Estimates, from a fitted model

FeSi4 has an ML-estimated bulk modulus of approximately 150 GPa.

Yb₅Ga₂Al₆ has an ML-estimated average atomic volume of approximately 19.77 Å³.